Estimates, from a fitted model

# ML-estimated highest optical mode frequency [cm⁻¹]; ML-estimated average volume per atom [Å³/atom]
Mg2Te2SeNi: 300, 25
Ba0.63La1.37NiO4: 700, 13.9
La0.86Ce0.14Br2.25I0.75: 190, 34
CsC: 1700, 34
TbDyCu2Si5: 410, 16.8
RbSeGeN: 930, 24
In0.37Ga0.63As (space group F-43m): 260, 24
NaSr2TlCl2O9: 990, 15.0